Surrogate-model predictions

Calculations on cubic PtP₂(100) on a cubic BaZrO₃(100) substrate with estimated r2SCAN+rVV10 yield a work of separation of 1.23 J/m². Calculations on trigonal Nd₂O₂Se(0001) on a TiSi2-type RuAl₂(001) substrate with estimated r2SCAN+rVV10 yield a work of separation of 1.27 J/m². With estimated r2SCAN+rVV10, we obtain for fcc Co(111) on a tetragonal W₅Si₃(100) substrate a work of separation of 2.95 J/m². Calculations on Pm-3m LuPd(110) on P6/mmm YGa2(10-11) with estimated r2SCAN+rVV10 yield a work of separation of 2.2 J/m².